Properties predicted by machine learning for materials that may not exist (not first-principles results).

We ran ML-HSE06 on K3Sc4Mn2Te12W (space group Pm) and found that its estimated E_gap is 0.00 eV. We ran ML-DD-r2SCANH with spin-orbit coupling on Ba2Au2S3 (barium gold sulfide) (space group #12) and found that its estimated E_gap is 2.53 eV. We ran ML-HSE06 on SrBaUO5 (space group C2/c) and found that its estimated E_gap is 4.00 eV. When LaFeO2 (lanthanum iron oxide) (space group #166) is calculated with ML-HSE06, the estimated E_gap is 1.14 eV. When KAlTe2 (potassium aluminum telluride) (space group #122) is calculated with ML-HSEsol, the estimated E_gap is 2.90 eV. We ran ML-HSE06 on LuLi7Se20 (lutetium lithium selenide) (space group #8) and found that its estimated E_gap is 1.42 eV. When C11H14BrPO3S (space group #2) is calculated with ML-HSE06, the estimated E_gap is 4.68 eV. We ran ML-HSE06 on CsNa2YCl6 (cesium sodium yttrium chloride) (space group #146) and found that its estimated E_gap is 6.69 eV. When Cs2Sc2PaSe6 (space group C2) is calculated with ML-HSE06, the estimated E_gap is 1.99 eV. When FrK2VO4 (francium potassium vanadium oxide) (space group #83) is calculated with ML-HSE06, the estimated E_gap is 5.22 eV. When Ca3YSiH5 (space group #165) is calculated with ML-HSE06, the estimated E_gap is 0.57 eV. We ran ML-HSE06 on FeSbF6 (space group Fm-3m) and found that its estimated E_gap is 2.68 eV. We ran ML-HSE06 on La2YP3 (space group I4/mmm) and found that its estimated E_gap is 0.00 eV. We ran ML-HSE06 on WRe3OGe7H4 (space group #156) and found that its estimated E_gap is 0.34 eV. When EuSiN2 (space group #37) is calculated with ML-GW (G0W0 from r2SCAN), the estimated E_gap is 1.48 eV. When AlCdAgMo3F15 (space group P-31c) is calculated with ML-HSE06, the estimated E_gap is 3.33 eV. We ran ML-HSE06 on Pu2WSe4 (plutonium tungsten selenide) (space group #12) and found that its estimated E_gap is 0.24 eV. When GaHCl4 (space group #11) is calculated with ML-HSE06, the estimated E_gap is 6.07 eV. When Li2AcPuTe4 (space group P2/m) is calculated with ML-HSE06, the estimated E_gap is 1.54 eV. We ran ML-HSE06 on PH4LuCl4 (space group Amm2) and found that its estimated E_gap is 5.92 eV. We ran ML-HSE06 on KTl3U2S6 (space group C2/m) and found that its estimated E_gap is 1.91 eV. When KCsPuCl6 (potassium cesium plutonium chloride) (space group #163) is calculated with ML-HSE06, the estimated E_gap is 2.87 eV. We ran ML-HSE06 on TaAs2H12C4I2Cl2 (space group #1) and found that its estimated E_gap is 1.80 eV. We ran ML-DD-RSH-CAM on ZnGa2SiN4 (space group #7) and found that its estimated E_gap is 4.73 eV. When Al2InMo4N9 (aluminum indium molybdenum nitride) (space group #36) is calculated with ML-GW (G0W0 from HSE06), the estimated E_gap is 0.87 eV. We ran ML-HSEsol on Ca3PbCl8 (calcium lead chloride) (space group #186) and found that its estimated E_gap is 5.38 eV. When Sb2AsS4 (space group #166) is calculated with ML-HSE06, the estimated E_gap is 0.00 eV. When Ag16Al15SbSe24S8 (space group #1) is calculated with ML-HSE06, the estimated E_gap is 2.06 eV. When Al31In7CoH3C6N32 (space group #2) is calculated with ML-DD-r2SCANH, the estimated E_gap is 2.52 eV. We ran ML-HSE06 on CaYMgIn intermetallic (space group #216) and found that its estimated E_gap is 0.00 eV. When C5H5Cl2CuNO (space group #14) is calculated with ML-HSE06, the estimated E_gap is 3.17 eV. When FrRb2Zr3Tl3Br18 (space group Cm) is calculated with ML-HSE06, the estimated E_gap is 3.61 eV.